Learned estimates of DFT results (not calculations)

Calculations on AcIn2Bi3Br2O8 (P-1) (for T = 300 K) with ML-DFT (r2SCAN) yield a heat capacity weighted anharmonic linewidth percent of frequency of 3.74.

With ML-DFT (r2SCAN), we obtain for SrWS4 (I41/a) (at 300 K) a heat capacity weighted anharmonic linewidth percent of frequency of 2.43.

Calculations on TiAt2 (P-3m1) (at 300 K) with ML-r²SCAN+rVV10 yield a heat capacity weighted anharmonic linewidth percent of frequency of 1.38.

With ML-DFT (r2SCAN), we obtain for Ba6Mg7F26 (Immm) (at 300 K) a heat capacity weighted anharmonic linewidth percent of frequency of 6.43.

With ML-r²SCAN+rVV10, we obtain for BiGaGeSe4 (I-4) (at 300 K) a heat capacity weighted anharmonic linewidth percent of frequency of 2.58.

Calculations on C6H6N4O8 (P-1) (at 300 K) with ML-DFT (r2SCAN) yield a heat capacity weighted anharmonic linewidth percent of frequency of 5.82.

With ML-DFT (r2SCAN), we obtain for Rb2Li2SiO4 (P-1) (for T = 300 K) a heat capacity weighted anharmonic linewidth percent of frequency of 4.10.

Calculations on Al2TlAsP2 (F-43m) (for T = 300 K) with ML-r²SCAN+rVV10 yield a heat capacity weighted anharmonic linewidth percent of frequency of 0.72.

With ML-DFT (r2SCAN), we obtain for CdZnSiTe4 (I-4) (for T = 300 K) a heat capacity weighted anharmonic linewidth percent of frequency of 1.20.

With ML-DFT (r2SCAN), we obtain for MgBeO2 (P63mc) (for T = 300 K) a heat capacity weighted anharmonic linewidth percent of frequency of 0.77.

With ML-r²SCAN+rVV10, we obtain for ordered As2Te1.5Se1.5 (Cm) (for T = 300 K) a heat capacity weighted anharmonic linewidth percent of frequency of 4.75.

Calculations on BaMn3(As2O7)2 (P21/c) (for T = 300 K) with ML-r²SCAN+U yield a heat capacity weighted anharmonic linewidth percent of frequency of 2.75.